Machine-learning estimates, not calculations

Calculations on I4/mcm ditantalum boride (001)/P42/mnm molybdenum dioxide (100) with ML-r2SCAN+rVV10 yield an ideal work of separation (W_sep) of 3.69 J m⁻².

Calculations on Pbcn W2C(111) on P4/mmm MnAl(201) with ML-r2SCAN+rVV10 yield an ideal work of separation (W_sep) of 3.98 J m⁻².

With ML-r2SCAN+rVV10, we obtain for I4/mcm ditantalum silicide (211)/Im-3m niobium(110) an ideal work of separation (W_sep) of 4.43 J m⁻².

Calculations on Fm-3m Ni(111) on I-42d CuGaS2(101) with ML-r2SCAN+rVV10 (remark: this method failed a lab check: work of separation) yield an ideal work of separation (W_sep) of 1.97 J m⁻².